Machine-learning estimates, not calculations

formula & method & remark & interfacial work of separation [J m⁻²] \\
\hline
cubic Ag(100)/tetragonal Na$_{2}$HgO$_{2}$(110) & ML-estimated r²SCAN+rVV10 & this method failed a lab check: work of separation & 0.79 \\
Pm-3m MgPd(100) on Pm-3m TmAu(110) & ML-estimated r²SCAN+rVV10 & - & 2.83 \\
P6/mmm ThNi2(10-10) on Pm-3m SmRh(111) & ML-estimated r²SCAN+rVV10 & - & 3.85 \\
Fm-3m MgSe(100) on P4/nmm BaZrN2(001) & ML-estimated r²SCAN+rVV10 & - & 0.62 \\